To the reader: each result here is what a machine-learned model estimates the named functional would give, not a calculation or measurement. Some random noise has been added.

Going by surrogate r2SCAN, the segregation energy (minimum dopant energy over interface sites minus its energy within the semiconductor) for the Ca5Ge3/Ge(001) heterointerface hosting a single Mo interstitial (remark: an idealized interface) should be -0.92 eV.
As for Ru2Si (Co2Si type) on SiGe(110) with one Au atom in an interstitial position at the interface (remark: an idealized interface), the energy of segregation (dopant at the optimal interface site minus dopant in the semiconductor) with surrogate r2SCAN comes out at -2.3 eV.
Next is an interface between Pd3Sn (relaxed from COD 9004160) and SiGe(001) containing the B interstitial (remark: an idealized interface), where surrogate r2SCAN puts the segregation energy (minimum dopant energy over interface sites minus its energy within the semiconductor) at -2.4 eV.
The surrogate r2SCAN value of the segregation energy (dopant energy at the best interface site minus that inside the semiconductor) for a single Al interstitial at the buried interface of amorphous Ba0.8La0.2O1.1-covered Si(001) (remark: an idealized interface; a learned potential made the glass) is about -2.96 eV.
The surrogate r2SCAN functional places the best-site segregation energy (interface minus semiconductor interior) for C substituting for Si at the plane of contact between TaC and SiGe(110) (remark: an idealized interface) at -2.28 eV.
For an interface between amorphous La0.8Si0.2O1.6 and Si(001) containing the Cl_i defect (remark: an idealized interface; a learned potential made the glass), surrogate r2SCAN gives the segregation energy (minimum dopant energy over interface sites minus its energy within the semiconductor) as -5.4 eV.
Within the surrogate r2SCAN approximation, the solute segregation energy (energy with the dopant at its preferred interface site less that with it in the semiconductor) for an interface between Ta5Si3 and SiGe(001) containing a single H interstitial (remark: an idealized interface) takes the value -1.4 eV.
At the surrogate r2SCAN level, the segregation energy (energy change on moving the dopant from inside the semiconductor to its most stable interface site) for interstitial Al at the Mg/Si(110) interface (remark: an idealized interface) is -2.3 eV.
For an interface between amorphous HfSiO4 and Si(001) containing Be substituting for Si (remark: an idealized interface; a learned potential made the glass), the dopant segregation energy (best interface site relative to the semiconductor interior, negative if the interface is preferred) at the surrogate r2SCAN level of theory is -0.9 eV.
Using surrogate r2SCAN, we find that the solute segregation energy (energy with the dopant at its preferred interface site less that with it in the semiconductor) for interstitial Fe at the junction of YTe and Si(111) (remark: an idealized interface) is about -1.0 eV.
Surrogate r2SCAN predicts the segregation energy (energy change on moving the dopant from inside the semiconductor to its most stable interface site) for an interstitial Nb atom at the buried interface of NbH2 (relaxed from COD 9009022)-covered Si(110) (remark: an idealized interface) to be -2.4 eV.
[surrogate r2SCAN] The segregation energy (energy change on moving the dopant from inside the semiconductor to its most stable interface site) for an extra O atom between lattice sites at the boundary between Si(001) and a film of Zr5Pb3 (remark: an idealized interface) is -1.24 eV.
For reference, the surrogate r2SCAN segregation energy for the Sc_i defect in the interfacial region of NbB/Si(111) (remark: an idealized interface) is about -2.2 eV.
Method: surrogate r2SCAN; property: interface segregation energy (referenced to the dopant inside the semiconductor, negative if the best interface site attracts it); structure: one B atom in an interstitial position at the interface that Ge(001) forms with HfSi2 (C49) (remark: an idealized interface); value: -4.3 eV.
The surrogate r2SCAN result for the minimum segregation energy (interface minus semiconductor interior, at the most favourable site) of a single Nb interstitial at the plane of contact between CoSi2 and Si(111) (remark: an idealized interface) is -2.2 eV.
With exchange and correlation described by surrogate r2SCAN, the dopant segregation energy (positive if the dopant prefers the semiconductor interior to every interface site) for substitutional As at the junction of amorphous Dy2O3 and SiGe(001) (remark: an idealized interface; a learned potential made the glass) is about -0.6 eV.
